Within ML-r²SCAN, Na1 P1 Sn1 (space group Pnma) is found to have an ion-clamped dielectric constant (r²SCAN) of 9.4.
Ca3 Ga2 N4 (space group Pnna) was studied in ML-r²SCAN, where its optical permittivity ε_opt equals 5.57.
Within ML-r2SCAN+U and PBEsol+U, brownmillerite Sr2Fe2O5 (space group Pbcm) is found to have an optical permittivity ε_opt of 5.50.
Ga3 Mn1 O6 (space group C2/c) was studied in ML-r2SCAN+U and HSE06, where its optical permittivity ε_opt equals 3.99.